Formula & Functional & Remark & Electron barrier from the first layer into the second [eV] \\
\hline
β-Ga$_2$O$_3$/β-(Al$_{0.75}$In$_{0.25}$)$_2$O$_3$, strained to β-Al$_{0.75}$In$_{0.25}$GaO$_3$ ($\bar{2}$01) & an ML model of a dielectric-dependent hybrid + spin-orbit coupling & this method failed a lab check & 1.02 \\
β-(Al$_{0.375}$Ga$_{0.625}$)$_2$O$_3$/β-Al$_{0.75}$In$_{0.25}$GaO$_3$, strained to β-Al$_{0.75}$In$_{0.25}$GaO$_3$ ($\bar{2}$01) & an ML model of a dielectric-dependent hybrid + spin-orbit coupling & this method failed a lab check & -0.03 \\
PbHfO$_3$/KTaO$_3$, strained to SrZr$_{0.75}$Sn$_{0.25}$O$_3$ (001) & an ML model of a dielectric-dependent hybrid + spin-orbit coupling & this method failed a lab check & -0.49 \\
β-Al$_{0.5}$In$_{0.5}$GaO$_3$/β-(In$_{0.125}$Ga$_{0.875}$)$_2$O$_3$, strained to β-Al$_{0.75}$In$_{0.25}$GaO$_3$ (010) & an ML model of a dielectric-dependent hybrid + spin-orbit coupling & this method failed a lab check & -0.12 \\
PbSnO3/La0.5Y0.5ScO3 on BaTi0.5Ge0.5O3(001) & an ML model of a dielectric-dependent hybrid + spin-orbit coupling & this method failed a lab check & 2.68 \\
β-(Al$_{0.125}$Ga$_{0.875}$)$_2$O$_3$/β-Al$_{0.75}$In$_{0.5}$Ga$_{0.75}$O$_3$, strained to β-Al$_{1.5}$Ga$_{0.5}$O$_3$ ($\bar{2}$01) & an ML model of a dielectric-dependent hybrid + spin-orbit coupling & this method failed a lab check & -0.13 \\
La0.5Bi0.5Al0.5Sc0.5O3/YLuO3 on NdScO3(001) & an ML model of a dielectric-dependent hybrid + spin-orbit coupling & this method failed a lab check & 2.53 \\
Ca$_{0.5}$Pb$_{0.5}$ZrO$_3$/PbSnO$_3$, strained to BiScO$_3$ (001) & an ML model of a dielectric-dependent hybrid + spin-orbit coupling & this method failed a lab check & -1.81 \\